Machine-learning estimates, not calculations

ML-r2SCAN+rVV10 run on Pm-3m VIr3(100) on I4/mmm La2BiO2(101) finished: work of separation (WoS) = 2.77 J m-2
ML-r2SCAN+rVV10 run on Y3GaO6 (110) [Cmc21] on an AlPO4 (10-10) [P3121] substrate finished: work of separation (WoS) = 1.49 J m-2
ML-r2SCAN+rVV10 run on FeNi3 (111) [Pm-3m] on a NbB2 (10-11) [P6/mmm] substrate finished: work of separation (WoS) = 4.18 J m-2
ML-r2SCAN+rVV10 run on NiAs (10-10) [P63/mmc] on a PdCu3 (110) [Pm-3m] substrate finished: work of separation (WoS) = 2.62 J m-2
ML-r2SCAN+rVV10 run on K2Se3 (100) [Cmc21] on a ZnS (110) [F-43m] substrate finished: work of separation (WoS) = 0.54 J m-2
ML-r2SCAN+rVV10 run on ThTe (111) [Pm-3m] on a V2AlC (0001) [P63/mmc] substrate finished: work of separation (WoS) = 2.7 J m-2
ML-r2SCAN+rVV10 run on GaN (11−20) (wurtzite type) with an Au (111) overlayer (remark: this method failed its lab check) finished: interfacial cleavage energy = 1.33 J m-2
ML-r2SCAN+rVV10 run on Nb3Au (100) [Pm-3n] on a TmOI (001) [P4/nmm] substrate (remark: this method failed a lab check: work of separation) finished: work of separation (WoS) = 1.04 J m-2
ML-r2SCAN+rVV10 run on TaN-terminated Ta2N (−12−11) (ε-Fe2N type) with a Hf (0001) overlayer (remark: this method has passed no lab check, and failed one on pairs that react) finished: interfacial cleavage energy = 4.54 J m-2
ML-r2SCAN+rVV10 run on ZrTe2 (0001) [P-3m1] on a SrSnO3 (010) [Pnma] substrate (remark: this method failed a lab check: work of separation) finished: work of separation (WoS) = 0.41 J m-2
ML-r2SCAN+rVV10 run on BaMg2As2 (0001) [P-3m1] on an AlP (111)A [F-43m] substrate finished: work of separation (WoS) = 1.17 J m-2
ML-r2SCAN+rVV10 run on Pm-3m YZn(110) on P-6m2 TaN(10-10) finished: work of separation (WoS) = 2.56 J m-2